Crystal, Symmetry, Method, Remark, Result
Rb2CdZn2O4, #4, ML-hybrid DFT (HSE06), -, high-frequency dielectric constant 3.4
Yb2Se2O7, #20, ML-DFT (r2SCAN), without LO-TO splitting, ω_max(Γ) 836 cm⁻¹